# Surrogate-model predictions

When CuLaCsO₃ (No. 11) is calculated with ML-r2SCAN + spin-orbit coupling, the coefficient α of the SOC-induced valence-band spin splitting is 0.0000 eV Å.
When AgAuCl₄ (silver tetrachloroaurate) (No. 15) is calculated with ML-r2SCAN + spin-orbit coupling, the coefficient α of the SOC-induced valence-band spin splitting is 0.0000 eV Å.
When C₆H₁₆Br₂GeAs₂ (No. 15) is calculated with ML-r2SCAN + spin-orbit coupling, the coefficient α of the SOC-induced valence-band spin splitting is 0.0000 eV Å.
When Ba₂YNbO₆ (BYNO) (No. 12) is calculated with ML-r2SCAN + spin-orbit coupling, the coefficient α of the SOC-induced valence-band spin splitting is 0.0000 eV Å.
We ran ML-r2SCAN + spin-orbit coupling on VNb₃La₄O₁₆ (No. 81) and found that its coefficient α of the SOC-induced valence-band spin splitting is 0.0596 eV Å.
When InLiSiS₄ (No. 1) is calculated with ML-r2SCAN + spin-orbit coupling, the coefficient α of the SOC-induced valence-band spin splitting is 0.0901 eV Å.
When PdNa₂Br₄Cl₂ (No. 12) is calculated with ML-r2SCAN + spin-orbit coupling, the coefficient α of the SOC-induced valence-band spin splitting is 0.0000 eV Å.
When K₂Ti₄O₉ (potassium tetratitanate) (No. 12) is calculated with ML-r2SCAN + spin-orbit coupling, the coefficient α of the SOC-induced valence-band spin splitting is 0.0000 eV Å.
When Sr2Ge4O9F2 (Cm) is calculated with ML-r2SCAN + spin-orbit coupling, the coefficient α of the SOC-induced valence-band spin splitting is 0.0730 eV Å.
When FeCuSeS (No. 25) is calculated with ML-r2SCAN + spin-orbit coupling, the coefficient α of the SOC-induced valence-band spin splitting is 0.1088 eV Å.
When VAgCs₂Se₄ (No. 70) is calculated with ML-r2SCAN + spin-orbit coupling, the coefficient α of the SOC-induced valence-band spin splitting is 0.0000 eV Å.
When Al2PbOCl6 (P21/c) is calculated with ML-r2SCAN + spin-orbit coupling, the coefficient α of the SOC-induced valence-band spin splitting is 0.0000 eV Å.
When BaP (C2/m) is calculated with ML-r2SCAN + spin-orbit coupling, the coefficient α of the SOC-induced valence-band spin splitting is 0.0000 eV Å.
We ran ML-r2SCAN + spin-orbit coupling on ZnK₂S₂ (No. 72) and found that its coefficient α of the SOC-induced valence-band spin splitting is 0.0000 eV Å.
We ran ML-r2SCAN + spin-orbit coupling on Na2AgCuF8 (P-1) and found that its coefficient α of the SOC-induced valence-band spin splitting is 0.0000 eV Å.
We ran ML-r2SCAN + spin-orbit coupling on MgCo₂S₄ (magnesium cobalt sulfide) (No. 227) and found that its coefficient α of the SOC-induced valence-band spin splitting is 0.0000 eV Å.
When Bi₂Ru₂NbY (No. 31) is calculated with ML-r2SCAN + spin-orbit coupling, the coefficient α of the SOC-induced valence-band spin splitting is 0.3073 eV Å.
We ran ML-r2SCAN + spin-orbit coupling on GaK₂CsSe₃ (No. 12) and found that its coefficient α of the SOC-induced valence-band spin splitting is 0.0000 eV Å.
We ran ML-r2SCAN + spin-orbit coupling on V₂AlYO₈ (No. 12) and found that its coefficient α of the SOC-induced valence-band spin splitting is 0.0000 eV Å.
When ScTeCl (No. 59) is calculated with ML-r2SCAN + spin-orbit coupling, the coefficient α of the SOC-induced valence-band spin splitting is 0.0000 eV Å.
When Si₁₂H₁₈Br₄ (No. 147) is calculated with ML-r2SCAN + spin-orbit coupling, the coefficient α of the SOC-induced valence-band spin splitting is 0.0000 eV Å.
We ran ML-r2SCAN + spin-orbit coupling on Al2W3O10(IO3)2 (P21/m) and found that its coefficient α of the SOC-induced valence-band spin splitting is 0.0000 eV Å.
When Sc8SiSn7O28 (P42/mnm) is calculated with ML-r2SCAN + spin-orbit coupling, the coefficient α of the SOC-induced valence-band spin splitting is 0.0000 eV Å.
When KSbCl4 (C2/c) is calculated with ML-r2SCAN + spin-orbit coupling, the coefficient α of the SOC-induced valence-band spin splitting is 0.0000 eV Å.